Task: estimate the ML-r2SCAN result for Zr4La11Ge (Pmmm).
Answer: C_abs/V of a small sphere in water (700–1350 nm) 3.52 μm²/μm³

Q: What does ML-r2SCAN give for SrAlH4I (C2/m)?
A: The energy separation ΔE to the next valence band is 0.315 eV.